Predictions of a model fitted to DFT for materials that may not exist (not calculations):

crystal  functional  unrelaxed work of separation [J/m²]
monolayer SnS on Zn(10-10)  ML-r2SCAN+rVV10  0.52
Nb₂CS₂/single-layer WSSe (S side down) junction  ML-r2SCAN+rVV10  0.34
Ag (100)/single-layer WSSe (Se side down) junction  ML-r2SCAN+rVV10  0.66
RuO₂ (110)/single-layer BiOCl junction  ML-r2SCAN+rVV10  0.43
monolayer Bi2Te3 on Zn(10-10)  ML-r2SCAN+rVV10  0.42
Td-WTe₂/single-layer GaS junction  ML-r2SCAN+rVV10  0.24
Ru (101̄1)/single-layer InSe junction  ML-r2SCAN+rVV10  3.56
monolayer MoSSe (S side down) on CoSi2(110)  ML-r2SCAN+rVV10  0.80
monolayer ZrSe2 on Rh(111)  ML-r2SCAN+rVV10  1.57
ZrSiS/single-layer ZrS₂ junction  ML-r2SCAN+rVV10  0.27
Cu₃Au (111)/single-layer phosphorene junction  ML-r2SCAN+rVV10  1.22
NbN (100)/single-layer MoSSe (Se side down) junction  ML-r2SCAN+rVV10  0.95
monolayer PtSe2 on Cu3Au(111)  ML-r2SCAN+rVV10  1.06
Ir (110)/single-layer Bi₂Se₃ junction  ML-r2SCAN+rVV10  3.36
NbN (100)/single-layer WSi₂N₄ junction  ML-r2SCAN+rVV10  0.57
PtTe₂/single-layer WSSe (Se side down) junction  ML-r2SCAN+rVV10  0.28
TaC (100)/single-layer PtTe₂ junction  ML-r2SCAN+rVV10  0.96
TaS₂/single-layer α-In₂Se₃ (tetrahedral In down) junction  ML-r2SCAN+rVV10  0.25
monolayer MoSi2N4 on Pd(111)  ML-r2SCAN+rVV10  0.61
Zn (101̄0)/single-layer GeSe junction  ML-r2SCAN+rVV10  0.56
Mg (101̄0)/single-layer HfSe₂ junction  ML-r2SCAN+rVV10  0.64
Tl (101̄0)/single-layer MoS₂ junction  ML-r2SCAN+rVV10  0.45
Pt₃Sn (111)/single-layer PbI₂ junction  ML-r2SCAN+rVV10  0.34
monolayer GaSe on Ru(0001)  ML-r2SCAN+rVV10  1.14
monolayer GaTe on In(001)  ML-r2SCAN+rVV10  0.31
NbSe₂/single-layer HfS₂ junction  ML-r2SCAN+rVV10  0.26
monolayer SnO on Rh(110)  ML-r2SCAN+rVV10  2.83
monolayer PdSe2 on Pt(111)  ML-r2SCAN+rVV10  1.78
Al (111)/single-layer α-In₂Se₃ (tetrahedral In down) junction  ML-r2SCAN+rVV10  0.32
Ir (100)/single-layer GaTe junction  ML-r2SCAN+rVV10  1.63
AuAl₂ (111)/single-layer GaTe junction  ML-r2SCAN+rVV10  0.44
NiTe₂/single-layer GaTe junction  ML-r2SCAN+rVV10  0.25